Compound, Space group, Functional, Remark, ω_max(Γ) [cm⁻¹]
Li3Ta3Se2S4O21, C2/m, ML-r2SCAN+rVV10, without LO-TO splitting, 1257
Ba₃Ag₂Se₄, C2/m, ML-r2SCAN+rVV10, without LO-TO splitting, 163
TiGe2O6, Pmn21, ML-r2SCAN, without LO-TO splitting, 833
Sr₄Si₃Ge₃O₁₆, P2₁/c, ML-r2SCAN, without LO-TO splitting, 1064
C₁₈H₁₂N₂O₆, P1̄, ML-r2SCAN, without LO-TO splitting, 3228
ordered Ba₀.₅Ca₀.₅S, R3̄m, ML-r2SCAN+rVV10, without LO-TO splitting, 273
UMn₆Ge₆, P6/mmm, ML-r2SCAN, without LO-TO splitting, 313
NaLa₁₅Ag₂Se₂₄, R3m, ML-r2SCAN, without LO-TO splitting, 199
NaVO2F2, P21/m, ML-r2SCAN, without LO-TO splitting, 1013
Nb6C2N, P-3m1, ML-r2SCAN, without LO-TO splitting, 645
Mg₂Cu₂ZnO₂Se₂, I4/mmm, ML-r2SCAN, without LO-TO splitting, 530
Cs₅GeO₃(NH)(NH₂), P1, ML-r2SCAN, without LO-TO splitting, 3427